Estimates for ideal, clean interfaces

surrogate r2SCAN+rVV10 predicts that Ti3O(0001) deposited on Ta2N(0001) has a work of interfacial separation of 6.62 J m-2.
surrogate r2SCAN+rVV10 gives tetragonal YSi2(103) deposited on AuZn(100) a work of interfacial separation of 1.98 J m-2.
surrogate r2SCAN+rVV10 predicts that Cu15Si4(110) deposited on Os(10-11) has a work of interfacial separation of 4.89 J m-2.
surrogate r2SCAN+rVV10 gives hexagonal GaN(10-10) deposited on Na3Sb(0001) a work of interfacial separation of 0.93 J m-2.
surrogate r2SCAN+rVV10 gives Pa(101) deposited on SrNb4O6(001) a work of interfacial separation of 2.5 J m-2.
surrogate r2SCAN+rVV10 gives a Pd(001) coating on TaN-ended Ta2N(−12−11) (ε-Fe2N type) (remark: this method has passed no lab check, and failed one on pairs that react) a work of separation (WoS) of 4.61 J m-2.
surrogate r2SCAN+rVV10 predicts that Pm-3m Ti3AlC(111) on Pm-3m Ti3InN(110) has a work of interfacial separation of 4.41 J m-2.
surrogate r2SCAN+rVV10 predicts that Cmcm SrSn(001) on Pna21 MgSiN2(120) (remark: this method failed a lab check: work of separation) has a work of interfacial separation of 1.36 J m-2.
surrogate r2SCAN+rVV10 predicts that CoAl(100) deposited on YPd3(100) has a work of interfacial separation of 5.14 J m-2.
surrogate r2SCAN+rVV10 predicts that Im-3m Na(110) on P-3m1 Ba5Ta4O15(0001) (remark: this method failed a lab check: work of separation) has a work of interfacial separation of 0.77 J m-2.
surrogate r2SCAN+rVV10 predicts that Im-3m Nb(110) on Pnma YAlO3(100) (remark: this method failed a lab check: work of separation) has a work of interfacial separation of 1.95 J m-2.
surrogate r2SCAN+rVV10 predicts that LaTe(100) deposited on RuAs2(101) (remark: this method failed a lab check: work of separation) has a work of interfacial separation of 2.09 J m-2.
surrogate r2SCAN+rVV10 gives Pb(111) on OsO2(101) (rutile structure) (remark: this method has passed no lab check, and failed one on pairs that react) a work of separation (WoS) of 1.11 J m-2.
surrogate r2SCAN+rVV10 gives Co2Si(001) deposited on Tm(0001) a work of interfacial separation of 4.03 J m-2.
surrogate r2SCAN+rVV10 gives InSe(0001) (P63/mmc) deposited on LaOS(110) a work of interfacial separation of 0.38 J m-2.
surrogate r2SCAN+rVV10 predicts that LaCuO3(01-12) deposited on cubic LaAlO3(100) (remark: this method failed a lab check: work of separation) has a work of interfacial separation of 3.17 J m-2.
surrogate r2SCAN+rVV10 gives HfN(100) deposited on Bi2O2Se(103) (remark: this method failed a lab check: work of separation) a work of interfacial separation of 2.14 J m-2.
surrogate r2SCAN+rVV10 gives P63/mmc Cr2AlC(0001) on P63/mmc SrCuAs(0001) (remark: this method failed a lab check: work of separation) a work of interfacial separation of 1.21 J m-2.
surrogate r2SCAN+rVV10 predicts that P-6m2 TaN(10-10) on C2/m Y2Si2O7(110) (remark: this method failed a lab check: work of separation) has a work of interfacial separation of 0.97 J m-2.
surrogate r2SCAN+rVV10 predicts that Li(110) deposited on ZnSnSb2(110) (remark: this method failed a lab check: work of separation) has a work of interfacial separation of 1.48 J m-2.
surrogate r2SCAN+rVV10 gives I4/mcm W5Si3(100) on Fm-3m Co(111) a work of interfacial separation of 2.99 J m-2.
surrogate r2SCAN+rVV10 gives Sr2Nb5O9(001) deposited on HfH2(101) a work of interfacial separation of 1.68 J m-2.
surrogate r2SCAN+rVV10 gives Pb(100) deposited on AlAs(100) (remark: this method failed a lab check: work of separation) a work of interfacial separation of 0.91 J m-2.
surrogate r2SCAN+rVV10 gives Ca2Nb2O7(110) deposited on Y2Ti2O7(110) a work of interfacial separation of 2.66 J m-2.